Surrogate-model predictions

{"formula": "IGZO", "sg": "No. 10", "case": "complex of Ca substituting for In and F substituting for O, ordered alloy phase", "xc": "estimated DFT-HSE06", "E_b for neutral defects (energy cost of separating the pair) [eV]": 3.18}
{"formula": "rutile (titania)", "case": "complex of Hf substituting for Ti and Sr substituting for Ti", "xc": "ML-predicted DFT-HSE06", "E_b for (Hf_{Ti}-Sr_{Ti}) (q = -2) formed from Hf_{Ti} (q = 0) + Sr_{Ti} (q = -2) (energy cost of separating the pair) [eV]": -0.1}
{"formula": "dicopper oxide", "sg": "No. 224", "case": "complex of C substituting for O and Te substituting for O", "xc": "ML-estimated DFT-HSE06", "E_b for (C_{O}-Te_{O}) (q = -2) formed from C_{O} (q = -2) + Te_{O} (q = 0) (energy cost of separating the pair) [eV]": 0.34}
{"formula": "rhombohedral lanthanum aluminum oxide", "sg": "No. 167", "case": "complex of Zn substituting for La and Ni at an interstitial site", "xc": "ML-estimated DFT-HSE06", "E_b for (Zn_{La}-Ni_{i}) (q = +4) formed from Zn_{La} (q = 0) + Ni_{i} (q = +4) (energy cost of separating the pair) [eV]": 1.77}
{"formula": "monoclinic hafnium dioxide", "case": "complex of an O-on-Hf antisite and Cu at an interstitial site", "xc": "ML-predicted DFT-HSE06", "E_b for neutral defects (energy cost of separating the pair) [eV]": 3.79}
{"formula": "MgO", "sg": "Fm-3m", "case": "S on O's site next to Sc on Mg's site", "xc": "ML-predicted DFT-HSE06", "E_b for (S_{O}-Sc_{Mg}) (q = +1) formed from S_{O} (q = 0) + Sc_{Mg} (q = +1) (energy cost of separating the pair) [eV]": 0.01}
{"formula": "diamond cubic Si", "sg": "Fd-3m", "case": "Ag on Si's site next to As on Si's site", "xc": "surrogate DFT-HSE06", "E_b for (Ag_{Si}-As_{Si}) (q = -1) formed from Ag_{Si} (q = -2) + As_{Si} (q = +1) (energy cost of separating the pair) [eV]": 1.35}
{"formula": "2H-molybdenum(IV) sulfide", "case": "complex of Li substituting for Mo and Li substituting for Mo", "xc": "surrogate DFT-HSE06", "E_b for neutral defects (energy cost of separating the pair) [eV]": 1.79}
{"formula": "HZO", "sg": "No. 7", "case": "complex of Ga substituting for Hf and Re substituting for Zr, ordered alloy phase", "xc": "estimated DFT-HSE06", "E_b for (Ga_{Hf}-Re_{Zr}) (q = -2) formed from Ga_{Hf} (q = -1) + Re_{Zr} (q = -1) (energy cost of separating the pair) [eV]": 0.01}
{"formula": "beta-silicon nitride", "sg": "No. 176", "case": "complex of Fe substituting for Si and Y substituting for Si", "xc": "ML-predicted DFT-HSE06", "E_b for neutral defects (energy cost of separating the pair) [eV]": 0.72}
{"formula": "wurtzite gallium(III) nitride", "case": "complex of Se substituting for N and Ti substituting for Ga", "xc": "estimated DFT-HSE06", "E_b for neutral defects (energy cost of separating the pair) [eV]": 0.31}
{"formula": "hafnium orthosilicate", "sg": "No. 141", "case": "complex of Br substituting for O and a missing O atom", "xc": "estimated DFT-HSE06", "E_b for (Br_{O}-v_{O}) (q = +3) formed from Br_{O} (q = +1) + v_{O} (q = +2) (energy cost of separating the pair) [eV]": 0.19}